Values estimated by a neural network:

Within ML-r2SCAN+rVV10, bismuth silver telluride (BiAgTe2) (I4/m, no. 87) (remark: without LO-TO splitting) is found to have a maximum zone-center phonon frequency (no LO-TO splitting) of 130 1/cm. Within ML-r2SCAN, La5Cu2Hg3 (P3m1) is found to have a bulk modulus B of 50.0 GPa. The (103) facet of Ti-Zn-Bi compound Ti5ZnBi2 (I4/mcm, no. 140) was studied in ML-r2SCAN+rVV10, where its E_surf equals 1.62 J/m². Rh(001) on TaN(001) (rock salt structure) was studied in ML-r2SCAN+rVV10 (remark: this method failed a lab check), where its interface separation energy equals 4.44 J/m². Within ML-r2SCAN, ErZrSi2Ru2 (Pnma) is found to have a modulus of rigidity of 79 GPa. the a-SiO2/a-HfO2 heterostructure with a ternary oxide interlayer of 50 cation% Ta and 50 cation% Sn was studied in ML-r2SCAN (remark: a learned potential made the glass; this method failed a lab check; the HfO2 is largely crystalline), where its Vt shift equals -0.164 V. Tm11S14 (Cm) was studied in ML-r2SCAN, where its E_form equals -2.35 eV per atom. Within ML-r2SCAN, Ca8Ge7MoO24 (P-1, no. 2) is found to have a modulus of rigidity of 107 GPa. Sb2Te3(0001)/CuGaS2(103), coincidence cell 2 was studied in ML-r2SCAN+rVV10 with HSE06 band edges, where its valence band step from CuGaS2 to Sb2Te3 equals 0.50 eV. Zr on Y's site in YAgSe2 (P212121) (in the growth that favours it most) was studied in ML-r2SCAN with HSE06 band edges (remark: further charges may be stable), where its formation energy with the Fermi level at midgap equals 0.93 eV. Within ML-r2SCAN, amorphous Al59Zr26Hf15 oxide (remark: a learned potential made the glass) is found to have a static relative permittivity εr of 14.1. A substitutional nitrogen impurity at the oxygen site (N_{O}) in α-bismuth orthotantalate was studied in an ML model of the study of a defect (r2SCAN, against HSE06's band edges) (remark: further charges may be stable), where its defect formation energy (DFE) with EF at the center of the band gap, under defect-favoring growth conditions equals 2.75 eV. Within ML-r2SCAN, the Ag-Cu-Sn compound AgCuSn2 (Fm-3m, no. 225) is found to have a bulk modulus B of 77 GPa. Within ML-r2SCAN+U, magnesium iron lutetium oxide (MgFeLuO4) (Imma, no. 74) (remark: without LO-TO splitting) is found to have a maximum zone-center phonon frequency (no LO-TO splitting) of 654 1/cm. SrFe(SbO4)F2 (P21/c) was studied in ML-HSE06, where its ε∞ equals 3.38. non-crystalline ZrO2-Ga2O3-Al2O3 (molar ratio 85.7:8.6:5.7) was studied in ML-r2SCAN+rVV10 (remark: a learned potential made the glass), where its formation energy equals -3.41 eV per atom.